These calculated values have been blurred a little, so none is exact

zinc-blende GaAs, missing As atom | approximate HSE06 (remark: v_As can rearrange into a lower defect) | ε(+3/+1) − E_V: 0.37 eV
bixbyite Sc2O3, Sc vacancy directly beside a single F atom replacing O | approximate HSE06 (remark: the host may rearrange around F_O–v_Sc(+2); the host may rearrange around v_Sc(+1)) | charge-conserving binding energy for F_O(+1) + v_Sc(+1) → F_O–v_Sc(+2): 0.64 eV
β-Ga2O3, nearest-neighbour pair of the O_i defect and substitutional Ge on the Ga site | approximate HSE06 | pair binding energy (Ge_Ga(+1) + O_i(-2) → Ge_Ga–O_i(-1)): 0.99 eV
wurtzite AlN (P63mc), nearest-neighbour configuration of one Zr atom in place of a host Al atom and substitutional Ge on the Al site | approximate HSE06 | binding energy (Fermi level at mid-gap): -0.94 eV
Hf0.5Zr0.5O2 in hafnia's polar orthorhombic form, with Hf and Zr in alternate (001) planes, complex of a single La atom replacing Hf and Al occupying one Hf site at nearest-neighbour separation | approximate HSE06 | binding energy (positive if they attract) (Fermi level at mid-gap): 0.24 eV
ZrO2, O-site N with an adjacent O vacancy in the +1 charge state, monoclinic | approximate r2SCAN | migration barrier (within the (1 0 0) plane): 2.2 eV
BN, interstitial Br atom with charge -1, zinc-blende | approximate r2SCAN | diffusion barrier (in all three dimensions): 4.05 eV
wurtzite GaN (P63mc), Mn on Ga's site next to interstitial F | approximate HSE06 (remark: Mn_Ga–F_i can rearrange into a lower defect; F_i can rearrange into a lower defect) | pair binding energy for a Fermi level at the conduction band's bottom: -0.3 eV
garnet Y3Al5O12, vacancy-assisted C on O sites (with V_O) with charge 0 | approximate r2SCAN | rate-limiting migration barrier (in all three dimensions): 3 eV
CaF2 (Fm-3m), interstitial Hf diffusion, fluorite-type, charge +2, unpaired electrons: 2 | approximate r2SCAN | migration barrier (in all three dimensions): 3.05 eV
BAs (F-43m), F atom at an interstitial site in charge state -1, zinc-blende | approximate HSE06 | rate-limiting migration barrier (in all three dimensions): 0.59 eV
rutile GeO2, fluorine in place of one oxygen atom paired with substitutional nitrogen on the oxygen sublattice | approximate HSE06 | binding energy in the neutral charge state: 2.17 eV
silicon, nearest-neighbour pair of a single In atom replacing Si and Te at a site normally held by Si | approximate HSE06 | association energy for In_Si(-1) + Te_Si(+1) → In_Si–Te_Si(0): 0.73 eV
zinc-blende InP, P at an In site beside substitutional O on the P sublattice | approximate HSE06 | charge-neutral pair binding energy: 1.57 eV
orthorhombic Si2N2O, C on the N site paired with a vacancy on the N site | approximate HSE06 (remark: C_N–v_N can rearrange into a lower defect) | thermodynamic charge transition level (+3/+2) from the valence band: 0.7 eV
bulk 2H-WS2, C on S's site next to a vacancy of W | approximate HSE06 | transition level below conduction band (-1/-2): 0.53 eV
diamond, 1NN complex of one Be atom in place of a host C atom with the Be_C substitutional defect | approximate HSE06 | fixed-charge binding energy for Be_C(-1) + Be_C(-1) → Be_C–Be_C(-2): 2.28 eV
polar orthorhombic HfO2, complex of Ta occupying one Hf site and Mg occupying one Hf site at nearest-neighbour separation | approximate HSE06 (remark: some electrons of Mg_Hf–Ta_Hf(-5) may be the host's own; Mg_Hf–Ta_Hf(-5) may not be converged; some electrons of Ta_Hf(-3) may be the host's own) | association energy for Mg_Hf(-2) + Ta_Hf(-3) → Mg_Hf–Ta_Hf(-5): -1.19 eV
ZnTe (F-43m), 0 state of interstitial Ru, zinc-blende, unpaired electrons: 2 | approximate HSE06 (remark: The search reached its limit of time before it had tried every likely hop, so a lower path is likelier than usual) | migration barrier (in all three dimensions): 1.01 eV
alpha-quartz SiO2 (P3221), Ga at a Si site next to N on the O site | approximate HSE06 | fixed-charge binding energy (q = +1): 2.04 eV
bixbyite In2O3, Mg in place of one In atom paired with a vacant In site | approximate HSE06 (remark: Mg_In–v_In(-4) may not be converged) | ε(-3/-4) referenced to the valence band edge: 2.51 eV
hexagonal La2O3, Si atom occupying a La site paired with an extra, interstitial O atom | approximate HSE06 (remark: the host may rearrange around Si_La–O_i(-3)) | complex binding energy for total charge -3: 0.55 eV
anatase TiO2, one Al atom in place of a host Ti atom immediately neighbouring N on the O sublattice | approximate HSE06 (remark: the host may rearrange around Al_Ti–N_O(0)) | neutral binding energy: 1.7 eV
GaSb, Be_i^+2, zinc-blende | approximate r2SCAN (remark: r2SCAN's barrier changed by +0.40 eV from the smaller supercell to the larger, so it may not be converged in the cell's size) | activation energy for migration (in all three dimensions): 0.27 eV